Surrogate-model predictions

- HfO2 (Pca21), Br_O-Na_i complex: surrogate HSE06 (remark: shallow levels aren't counted) ε(0/-2) above the valence band maximum 5.6 eV
- wurtzite GaN, nearest-neighbour pair of one Ni atom in place of a host Ga atom and Be substituting for Ga: estimated HSE06 (remark: shallow levels aren't counted) ε(-1/-2) above the valence band maximum 1.5 eV
- cubic BN, complex of the C_B substitutional defect and the Ge_B substitutional defect at nearest-neighbour separation: estimated HSE06 (remark: shallow levels aren't counted) thermodynamic 0/-2 level above the valence band 5.71 eV